Learned estimates of DFT results for possibly hypothetical materials.

monoclinic BaAg6RhO5 (#6) by ML-PBEsol => resistivity ρ at 300 K 88 μΩ cm
YIr contact to GaN(10-10) by ML-r2SCAN with HSE06 band edges (remark: this method failed a lab check) => n-type Schottky barrier 0.8 eV